ML-r²SCAN+rVV10 predicts that Ni(111) on SnO(001) (litharge structure) (remark: this method failed a lab check) has an ideal work of separation (W_sep) of 1.75 J m-2. ML-DFT (r2SCAN) gives melt-quenched amorphous 82.4ZrO2·17.6Bi2O3 (remark: a learned potential made the glass) a static dielectric constant of 25.5. ML-RPBE predicts that a (010) slab of monoclinic In1 S6 Sc3 in C2/c has a ΔE_N (RPBE) of 1.44 eV. ML-r²SCAN+rVV10 with HSE06 band edges gives As_S in rhombohedral Cd4 S3 Te1 in R3m (remark: further charges may be stable) a (0/−1) CTL above the VBM of 0.12 eV. ML-r²SCANh predicts that monoclinic Ga3 In1 N4 in Cm (remark: without LO-TO splitting) has a top zone-centre optical mode of 695 cm^-1. ML-DFT (r2SCAN) gives triclinic Ac2 S7 Si2 in P-1 a r2SCAN-calculated ε_inf of 5.30. ML-r²SCAN+rVV10 gives AlTi4N3(0001) (P6_3/mmc) deposited on Cu2O(110) (Pn-3m) (remark: this method failed a lab check) a separation work of 4.88 J m-2. ML-hybrid DFT (HSE06) gives rhombohedral Ca1 Ge2 O6 Zn1 in R3 an estimated band gap of 4.54 eV. ML-r²SCAN+rVV10 predicts that Cs2NaYI6 in Fm-3m has a hole mass of 1.19 m_e. ML-DFT (r2SCAN) gives PtGe2 on Cd2SeTe(001) an interfacial energy σ of 0.73 J m-2. ML-r²SCAN+rVV10 gives tetragonal Ag1 Be2 Sc1 Te4 in I-4 a bulk modulus B of 51.5 GPa. ML-r²SCAN, quasi-harmonic to first order predicts that monoclinic C5 Mg1 Sc8 in C2/m has an average linear CTE at room temperature (r2SCAN) of 8.1 10⁻⁶/K. ML-r²SCAN+rVV10 predicts that rhombohedral Te8 Y1 Zr4 in R-3m has a bulk modulus B of 43.1 GPa. ML-hybrid DFT (HSE06) predicts that Sb on Sn's site in Na2Nd6SnGe3Se2O23 in C2 (remark: further charges may be stable; 4f levels left out) has a (+1/0) CTL above the VBM of 2.61 eV. ML-r²SCAN+U predicts that the (110) surface of AgSrNbO4 in Pnma has a VBM depth below vacuum of 5.83 eV. ML-HSE06 + SOC gives a Cd0.8125Hg0.1875S/GaSb0.875As0.125 heterostructure, (001) orientation, at the in-plane lattice constant of InP (remark: this method failed a lab check) a VBO (Hg0.1875Cd0.8125S relative to GaAs0.125Sb0.875) of -1.85 eV. ML-DFT (r2SCAN) gives rhombohedral As1 Lu12 Sb3 Se8 in R-3m an intrinsic resistivity at 300 K of 40.1 μΩ-cm. ML-DFT (r2SCAN) gives the Sc–C exchange defect in rhombohedral C3 N1 S3 Sc8 in R-3m (charge: 0) an E_f (close antisite pair) of 8.19 eV. ML-r²SCAN+rVV10 predicts that melt-quenched amorphous 85.1SiO2·6.9Al2O3·5.7B2O3·2.3P2O5 (remark: a learned potential made the glass) has a density (d) of 2.22 g/cm3. ML-HSE06 + SOC gives Si0.75Ge0.25/Si0.6875Ge0.3125 on Si0.25Ge0.75(001) (remark: this method failed a lab check) a VBO (Si0.75Ge0.25 relative to Si0.6875Ge0.3125) of -0.03 eV. ML-r²SCAN with HSE06 band edges predicts that Li on Fe's site in Ba2NpMnCdFeO10 in P21 (in the growth that favours it most) (remark: further charges may be stable) has a formation energy with the Fermi level at midgap of 1.48 eV. an ML model of a dielectric-dependent hybrid + SOC predicts that Ba0.5Sr0.5TiO3/NaSbO3 on SrZr0.25Ti0.75O3(001) (remark: this method failed a lab check) has a VBO (Ba0.5Sr0.5TiO3 relative to NaSbO3) of 0.96 eV. ML-hybrid DFT (HSE06) gives a (010) slab of warwickite MgScO(BO3) (from the bulk band edges) a VBM depth below vacuum of 7.02 eV. ML-r²SCAN+rVV10 gives monoclinic Sb3 Sr1 in C2/m (remark: without LO-TO splitting) a top zone-centre optical mode of 168 cm^-1. ML-r²SCAN+rVV10 gives monoclinic Na1 Pa1 Rb2 Se4 in P2/m an estimated band gap of 1.43 eV. ML-r²SCAN+rVV10 gives orthorhombic Co1 Hf1 S3 in Pnma (at 300 K) a phonon thermal conductivity of the isotopically pure crystal of 5.1 W/m-K. ML-DFT (r2SCAN) gives orthorhombic Cd1 Hg1 S2 in Pmn2_1 a static dielectric constant of 14.3. ML-r²SCAN+rVV10 predicts that the Mo(111)/1L-TiS3 contact has a work of adhesion W_adh for rigid separation of 5.39 J m-2. ML-r²SCAN+U predicts that monoclinic Cr1 Ni1 O7 P2 in P2_1/c has a hole mass of 24.3 m_e. ML-DFT (r2SCAN) gives GaBr3Cl6 in P-1 a modulus of elasticity in shear of 3.60 GPa. ML-DFT (r2SCAN) predicts that ZnTe(001) contacted by BaSi6 has an interfacial energy σ of -0.85 J m-2. ML-DFT (r2SCAN) gives Rh on a-ZrO2, with 4.5 interfacial O atoms per nm² (remark: a learned potential made the glass; this method failed a lab check) an effective metal work function of 5.40 eV.